Machine-learning estimates for known or invented materials

ML-HSE06 with spin–orbit coupling predicts that the interface of Al0.625Ga0.375As0.625Sb0.375 with MgS, coherently strained to (001)-oriented InP (remark: this method failed a lab check) has a valence band lineup (Al0.625Ga0.375As0.625Sb0.375 measured from MgS) of 2.4 eV. ML-HSE06 gives the Ce_{V} defect in V2O5 [Pnma] (remark: further charges may be stable) an ε(0/−) − Ev of 1.8 eV.